These calculated values have been blurred a little, so none is exact.

The approximate r²SCAN (Ansatz, on VASP's structure, k points: 4) result for the n-SBH change of the Ga_Si defect coordinated to 2 Ge and 2 Si at site 2 in plane 2 of Si₀.₅Ge₀.₅/a-Ni₀.₅₀(Si,Ge)0.50 junction sample 1 is about 0.32 eV.
Using approximate r²SCAN with HSE06 band edges, we find that the Schottky barrier to the conduction band for a PtIn₂/ZnTe(001) Schottky contact (remark: this method failed its lab check) is about 1.57 eV.
Turning to Al on Hf's site next to Ti on Hf's site in HfZrO4 (Pc, an ordered alloy) (remark: Al_Hf–Ti_Hf can rearrange into a lower defect), the approximate HSE06 hybrid DFT transition level ε(0/-1) measured down from the CBM amounts to 4.67 eV.
In this work, the binding energy of the complex (S_C[+1] + V_Si[-2] ⇌ (S_C–V_Si)[-1], energy cost of separating the pair) for S on C's site next to a vacancy of Si in 4H-SiC (P63mc) (remark: S_C–v_Si can rearrange into a lower defect; v_Si can rearrange into a lower defect) at the approximate HSE06 hybrid DFT level is 5.5 eV.
This section concerns the MgTiO₃(101̄4)–Ag(111) interface, whose Schottky barrier to the conduction band in approximate r²SCAN+rVV10 with HSE06 band edges is 0.94 eV.
Approximate HSE06 hybrid DFT | calcium hopping between interstitial positions in polar orthorhombic HfO₂ (q = +2) (remark: r2SCAN's barrier changed by +0.47 eV from the smaller supercell to the larger, so it may not be converged in the cell's size) | [0 0 1] migration barrier | 1.7 eV
Note on a BaSrTi₂O₆(100) [perovskite (110)]/CdP₂(100) stack: VBO (BaSrTi₂O₆ relative to CdP₂) with approximate r²SCAN+rVV10 with HSE06 band edges is -1.14 eV.
Density functional theory with approximate r²SCAN+rVV10 with HSE06 band edges puts the CBO (ScOBr relative to CdBr₂) for a ScOBr/CdBr₂ van der Waals heterostructure at about 0.2 eV.
The approximate HSE06 hybrid DFT prediction for the binding energy of the complex (neutral defects, energy cost of separating the pair) of N on C's site next to P on Si's site in 3C-SiC (F-43m) is about -0.74 eV.
With the approximate HSE06 hybrid DFT functional, the binding energy of the complex (neutral defects, energy cost of separating the pair) for the indium-oxygen pair (In_Ge–Oᵢ) in diamond-cubic Ge works out to -0.04 eV.
Applied to La on Zr's site next to a vacancy of O in ZrSiO4 (I41/amd), approximate HSE06 hybrid DFT gives the binding energy of the complex (neutral defects, energy cost of separating the pair) as 3.13 eV.
The approximate dielectric-dependent hybrid + spin-orbit coupling prediction for the CBO (β-AlGaO₃ relative to β-Al₀.₇₅Ga₁.₂₅O₃) of the interface of β-Al₀.₇₅Ga₁.₂₅O₃ with β-AlGaO₃, coherently strained to (010)-oriented β-Ga₂O₃ is about 0.25 eV.
For the segregation energy E_seg from the bulk for substitutional Sb on Si site 1 of plane 2, with 4 Si nearest neighbors, in sample 2 of an amorphous Co₀.₅₀Si₀.₅₀ contact to Si, the approximate r²SCAN (VASP, relaxed) value is -0.6 eV.
The approximate HSE06 hybrid DFT number for the partitioning energy (bulk Ge minus bulk Si) of the Br interstitial at the interface between Ge and the Si(110) substrate (incorporated dose: 1.59x10^14 at/cm2) (remark: another sort of site lies lower) is about -0.15 eV.
Using approximate r2SCAN meta-GGA, we find that the change in band lineup (AlAs minus GaAs) for interfacial B occupying Al or Ga lattice sites in the AlAs/GaAs(001) heterostructure (incorporated dose: 1.56x10^14 at/cm2) is about 0.02 eV.
